crystal & method & remark & result \\
\hline
amorphous Nb44Ta38Ti18 oxide & ML-r²SCAN with HSE06's shift & a learned potential made the glass; this method failed a lab check & predicted E_Tauc 4.22 eV \\
film of magnesium aluminate (100) on vanadium aluminum carbide (0001) & ML-r²SCAN+rVV10 & this method failed a lab check & work of separation W_sep 3.34 J/m2 \\